{"compound": "monoclinic Sr₂SbO₂Se₂", "space_group": "C2/m, No. 12", "method": "ML-r2SCAN", "bare plasma frequency ω_pl [eV]": 1.94}
{"compound": "orthorhombic ZrAl₂In₃Si₄", "space_group": "Fmm2, No. 42", "method": "ML-r2SCAN", "bare plasma frequency ω_pl [eV]": 4.74}
{"compound": "CuGa2Te4", "space_group": "Aem2", "method": "ML-r2SCAN", "bare plasma frequency ω_pl [eV]": 2.48}
{"compound": "Ca3Zn4Ga7", "space_group": "Immm", "method": "ML-r2SCAN", "bare plasma frequency ω_pl [eV]": 4.67}
{"compound": "orthorhombic Ac₃Ca₃Pd₄", "space_group": "Amm2, No. 38", "method": "ML-r2SCAN", "bare plasma frequency ω_pl [eV]": 2.39}
{"compound": "tetragonal CoPt₅Sb", "space_group": "P4/mmm, No. 123", "method": "ML-r2SCAN", "bare plasma frequency ω_pl [eV]": 3.74}
{"compound": "trigonal Zr₆Nb₃InPb₂C₅", "space_group": "P3̄m1, No. 164", "method": "ML-r2SCAN", "bare plasma frequency ω_pl [eV]": 3.51}
{"compound": "trigonal VIrPdZn", "space_group": "P3̄, No. 147", "method": "ML-r2SCAN", "bare plasma frequency ω_pl [eV]": 2.85}
{"compound": "Hf3Cu2In3", "space_group": "P-62m", "method": "ML-r2SCAN", "bare plasma frequency ω_pl [eV]": 3.18}
{"compound": "CaPtGe2", "space_group": "R3m", "method": "ML-r2SCAN", "bare plasma frequency ω_pl [eV]": 4.72}
{"compound": "cubic LiCa₂Pd₆", "space_group": "Fm3̄m, No. 225", "method": "ML-r2SCAN", "bare plasma frequency ω_pl [eV]": 4.17}
{"compound": "orthorhombic Ag₂NaSe₃", "space_group": "Fdd2, No. 43", "method": "ML-r2SCAN", "bare plasma frequency ω_pl [eV]": 2.18}